Task: estimate the ML-r²SCAN+rVV10 result for a-Ga0.43Zn0.22Zr0.18Ge0.17Ox (remark: a learned potential made the glass).
Answer: density 5.15 g/cm³

Task: estimate the ML-r²SCAN result for Al0.66B0.34 glass (remark: a learned potential made the glass).
Answer: density 3.33 g/cm³